# Output of a DFT surrogate for known or invented materials (not calculations)

CuMnCr4O8 (copper manganese chromium oxide) (F-43m) | ML-r2SCAN+U | average imaginary part of the interband relative permittivity (800–2500 nm) 1.2